# Output of a DFT surrogate for materials that may not exist (not simulated directly)

We ran ML-r2SCAN meta-GGA on Al–Zr–Hf–Si–O–N glass (31.4 at.% Al, 8.2 at.% Zr, 1.7 at.% Hf, 1.7 at.% Si, 30.2 at.% O and 26.8 at.% N) (remark: a learned potential made the glass) and found that its ε_s is 13.
We ran ML-r2SCAN+rVV10 with HSE06 band edges on magnesium-site indium in α-Mg3Sb2 (in the growth regime where the defect forms most readily) (remark: further charges may be stable) and found that its E_form (E_F at midgap) is 0.4 eV.
We ran ML-r2SCAN meta-GGA on MgZr on amorphous ZrO2 (remark: a learned potential made the glass) and found that its work per unit area to separate the interface without relaxation is 2.5 J/m2.
When C2/m Al2O3(100) on Pnma YF3(111) is calculated with ML-r2SCAN+rVV10 with HSE06 band edges, the hole barrier from Al2O3 into YF3 is 2.9 eV.
We ran ML-r2SCAN with HSE06 band edges on sulfur-site fluorine in PdS (P4_2/m) (remark: further charges may be stable) and found that its (0/-) CTL above the VBM is 1.0 eV.
We ran ML-r2SCAN meta-GGA on Ca4Y8In6Ru3 (Pmmm) and found that its shear modulus μ is 30 GPa.
We ran ML-r2SCAN meta-GGA on Rh3Fe on amorphous Al2O3 (remark: a learned potential made the glass) and found that its work per unit area to separate the interface without relaxation is 1.4 J/m2.
When a tellurium self-interstitial in Mn3TeSe2 (Cc) is calculated with ML-HSE06 hybrid DFT (remark: further charges may be stable), the (+/0) CTL above the VBM is 0.5 eV.
When In–Sn–Si–O glass (26.4 at.% In, 8.3 at.% Sn, 3 at.% Si and 62.3 at.% O) is calculated with ML-r2SCAN meta-GGA (remark: a learned potential made the glass), the ε_s is 15.
When a dilute Ge dopant in Hf (P6_3/mmc) is calculated with ML-r2SCAN meta-GGA, the impurity solution energy relative to its pure element is -0.6 eV.
We ran ML-HSE06 on a learned potential's paths on oxygen vacancy hopping in NbO2 (Pnma) (ion charge: -2, path: the easiest) and found that its E_mig is 0.8 eV.
When Ta3Fe3AlSb2 (Imm2) is calculated with ML-r2SCAN meta-GGA, the predicted electronic band gap is 1.0 eV.
We ran ML-r2SCAN meta-GGA on CePd2Ge (Pnma) and found that its Drude plasma frequency is 1.7 eV.
When (Sc,Ge)O_x-inserted amorphous SiO2/HfO2 (inserted cations: 75% Sc, 25% Ge) is calculated with ML-r2SCAN meta-GGA (remark: a learned potential made the glass; this method failed a lab check; the HfO2 is largely crystalline), the threshold-voltage change (ΔV_TH) is -0.12 V.
We ran ML-r2SCAN on a learned potential's paths on lutetium vacancy hopping in Lu3Si (Pm-3n) (path: the easiest) and found that its E_mig is 0.6 eV.
When CsCaLuSeO8 (P-1) is calculated with ML-r2SCAN meta-GGA, the static dielectric constant ε_0 is 8.
When a Zn (0001) contact to 1L-PdSe2 is calculated with ML-r2SCAN+rVV10 with HSE06 band edges (remark: this method failed a lab check), the barrier height Φ_Bn is 0.7 eV.
When the (10-10) facet of ZrN (P6_3/mmc) is calculated with ML-r2SCAN meta-GGA, the work function φ is 3.2 eV.
When In0.3125Ga0.6875As0.25Sb0.75/InAs, strained to GaSb (001) is calculated with ML-HSE06+SOC (remark: this method failed a lab check), the electron barrier from In0.3125Ga0.6875As0.25Sb0.75 into InAs is -0.5 eV.
We ran ML-HSE06 hybrid DFT on YMg2O3 (Immm) and found that its predicted electronic band gap is 0.0 eV.
We ran ML-r2SCAN+rVV10 with HSE06 band edges on a ZrSiTe contact to 1L-GaSe (remark: this method failed a lab check) and found that its barrier height Φ_Bn is 1.6 eV.
When the NbRh3 (100) [Pm-3m]/AlN (10-10) [P6_3mc] interface is calculated with ML-r2SCAN+rVV10 (remark: this method failed a lab check), the interface separation energy is 3.1 J/m2.
When the a-Al0.8Y0.2O1.5–In2AsP interface is calculated with ML-r2SCAN with hybrid band edges (remark: a learned potential made the glass; this method failed a lab check), the conduction band offset (CBO, Al0.8Y0.2O1.5 relative to In2AsP) is 3.2 eV.
When Si–Mg–Sc–O–N glass (25.2 at.% Si, 9.2 at.% Mg, 5.6 at.% Sc, 43.8 at.% O and 16.2 at.% N) is calculated with an ML model of a learned potential, the volumetric mass density is 2.8 g/cm3.
We ran ML-r2SCAN+U on CoHPO3 (R-3) and found that its electron effective mass m* is 34 mₑ.
We ran ML-r2SCAN meta-GGA on Ti8Nb3V3Cr9Ni (P2221) and found that its K_0 is 130 GPa.
We ran ML-HSE06 with spin-orbit coupling where it matters, over all directions on RaGaO(BO3) (Ccc2) and found that its electron effective mass m* is 0.4 mₑ.
We ran ML-r2SCAN+rVV10 on the (001) facet of RhP2Ir (Cmme) and found that its work function φ is 5.2 eV.
When a V2C (010) [Pbcn]/BaS3 (100) [P-42_1m] stack is calculated with ML-r2SCAN+rVV10 with HSE06 band edges (remark: this method failed a lab check), the barrier height Φ_Bn is 1.2 eV.
When a neutral vacant hafnium site in Sr2Rh3Hf2 (Pn-3m) (Hf-rich) is calculated with ML-r2SCAN meta-GGA, the ΔE_f is 2.6 eV.
We ran ML-RPBE on the (21-30) facet of Ni12Gd2As7 (P-6) and found that its RPBE ΔE_ads(*N) is 0.0 eV.
When the (211) facet of Ti2Rb2O5 (Pnna) is calculated with ML-r2SCAN meta-GGA, the E_vac − E_VBM is 5.1 eV.